Predictions of a model fitted to DFT for possibly hypothetical materials

ML-r2SCAN meta-GGA gives Lu12V12Ga9Si2Ge9 (space group Amm2) a predicted bandgap energy of 0.00 eV.

ML-HSE06+SOC gives the Al0.25Ga0.75As0.875P0.125–In0.625Al0.375As0.75P0.25 heterointerface on InP(001) (remark: this method failed a lab check) a CBO (In0.625Al0.375As0.75P0.25 − Al0.25Ga0.75As0.875P0.125) of -0.03 eV.

ML-r2SCAN meta-GGA gives Te in Mo at 550 K a grain boundary segregation free energy of -1.37 eV.

ML-r²SCAN+rVV10 gives Ag(001) on LaPO4(001) (monazite structure) (remark: this method failed a lab check) a reversible work per unit area to separate the interface into two free surfaces of 0.60 J/m^2.